Within ML-HSE06, Ca2C4Cl6O3 [Pbcn] is found to have an estimated band gap of 5.9 eV.